Formula & Symmetry & System & Theory & Remark & Result \\
\hline
P$_8$Se$_9$ & No. 166 & T = 300 K & ML-r2SCAN+rVV10 & - & lattice thermal conductivity κ$_l$ in the absence of isotopic disorder 1.31 W/m-K \\
Na$_2$Zn$_{11}$S$_{12}$ & No. 164 & - & ML-DFT-HSE06 & - & predicted electronic band gap 2.90 eV \\
Lu$_2$ZrO$_5$ & No. 63 & Hf at the Lu position ($\mathrm{Hf_{Lu}}$), at the allowed chemical potentials that minimize its formation energy & ML-r2SCAN with HSE06 band edges & further charges may be stable & defect formation energy with E$_F$ halfway between the VBM and CBM -1.61 eV \\
a-SnO$_2$-GeO$_2$-In$_2$O$_3$ (molar ratio 63.4:27.3:9.3) & - & - & ML-DFT-r2SCAN & a learned potential made the glass & ε$_s$ 13.5 \\